Values estimated by a neural network for known or invented materials (not first-principles results).

ML-r²SCAN run on tetragonal TaPt (P4/mmm), (201) surface plane finished: work function Φ = 4.53 eV
ML-r²SCAN run on Sc3S2 (R-3c), (0001) surface finished: work function Φ = 3.94 eV
ML-r²SCAN run on orthorhombic TbGa4 (Imma), (013) surface plane finished: work function Φ = 4.09 eV
ML-r²SCAN run on orthorhombic Hf4Cr4SiMo3 (Pmc21), (010) surface plane finished: work function Φ = 3.90 eV
ML-r²SCAN run on tetragonal Fe3Ge4As3 (P-4m2), (101) surface plane finished: work function Φ = 4.69 eV
ML-r²SCAN run on Pd8Au2As (P4/mmm), (111) surface finished: work function Φ = 4.96 eV
ML-r²SCAN run on orthorhombic SrMg3O2 (Cmcm), (100) surface plane finished: work function Φ = 2.88 eV
ML-r²SCAN+rVV10 run on monoclinic Si2Ge3Te20P15 (Pc), (010) surface plane finished: work function Φ = 4.84 eV